Machine-learning estimates, not calculations

estimated HSE06 gives the Si_Hf substitutional defect with As on the O sublattice as its nearest neighbour in HfO2 (space group Pca21) a binding energy with the Fermi level at the conduction band's bottom of 0.67 eV.